Surrogate-model predictions

| compound | space group | system | method | remark | result |
|---|---|---|---|---|---|
| aluminium nitride | - | Fe_Al–Ga_Al pair | ML-HSE | shallow levels aren't counted | transition level above valence band (0/-1) 3.39 eV |
| 2H-moly disulfide | #194 | Ga_Mo–V_S pair | estimated HSE | shallow levels aren't counted | transition level above valence band (0/-1) 0.47 eV |
| alpha-quartz SiO2 | P3221 | vacancy of O next to interstitial F | ML-HSE | shallow levels aren't counted | transition level above valence band (+1/-1) 4.61 eV |
| monoclinic hafnium(IV) oxide | #14 | Nb_Hf–W_Hf pair | surrogate HSE | shallow levels aren't counted | transition level above valence band (0/-1) 4.49 eV |
| zinc monoxide | - | Cu_Zn–P_O pair | ML-estimated HSE | shallow levels aren't counted | transition level above valence band (+2/+1) 0.58 eV |
| α-aluminum(III) oxide | - | Ag_Al–Zr_Al pair | ML-predicted HSE | shallow levels aren't counted | transition level above valence band (0/-1) 1.76 eV |
| tetragonal germanium(IV) oxide | - | Ag_Ge–Cl_O pair | estimated HSE | shallow levels aren't counted | transition level above valence band (+1/0) 0.59 eV |
| magnesium monoxide | - | V_Mg–F_i pair | ML-HSE | shallow levels aren't counted | transition level above valence band (+1/0) 0.56 eV |
| beta-Ga2O3 | C2/m | Nb on Ga's site next to interstitial O | ML-predicted HSE | shallow levels aren't counted | transition level above valence band (0/-1) 3.65 eV |
| hafnon (hafnium(IV) silicate) | - | P_Si–Na_i pair | ML-estimated HSE | shallow levels aren't counted | transition level above valence band (0/-2) 6.02 eV |
| rutile titanium(IV) oxide | #136 | F_O–O_Ti pair | ML-HSE | shallow levels aren't counted | transition level above valence band (+3/+2) 0.85 eV |
| zinc monoselenide | - | V_Se–Ni_i pair | estimated HSE | shallow levels aren't counted | transition level above valence band (+2/0) 1.28 eV |